ML-r2SCAN gives Nb solute in Ni at 450 K a GB segregation free energy of -0.62 eV. ML-r2SCAN gives La solute in Mo at 850 K a GB segregation free energy of -2.13 eV.